Neural-network predictions for possibly hypothetical materials (not first-principles results):

According to ML-HSE, Ba₃Hf₂₂FeN₂₆ (Pm, #6) has a predicted VBM–CBM gap of 0.0 eV.

According to ML-r²SCAN+rVV10, La₄SbPSe₂ (P2/m, #10) has a shear modulus μ of 40 GPa.

According to ML-HSE06+SOC, the junction between Si₀.₀₉₃₇₅Ge₀.₉₀₆₂₅ and Si₀.₅₆₂₅Ge₀.₄₃₇₅ on a (001) Si substrate (remark: this method failed a lab check) has a conduction band discontinuity ΔE_c (positive if higher in Si₀.₅₆₂₅Ge₀.₄₃₇₅) of -0.2 eV.

According to ML-r²SCAN+rVV10, the (0001) BaCa₂Sb₂ surface (P3̄m1, #164) has an ionization energy of 3.4 eV.

At the ML-r²SCAN+U level, KNi₂BeO₆ (C2/m, #12) shows a shear modulus μ of 34 GPa.

At the ML-r²SCAN level, Ag₂InBSe₄ (I4̄, #82) shows a predicted VBM–CBM gap of 1.0 eV.

According to ML-r²SCAN, a crystalline Ag₃V gate electrode on a-Al₂O₃, interfacial oxygen 7 nm⁻² (remark: a learned potential made the glass) has an unrelaxed W_sep of 2.4 J m-2.

According to ML-r²SCAN, the (010) surface of Li4Hf15Ti12Pd9 (Pbam) has a work function φ of 3.5 eV.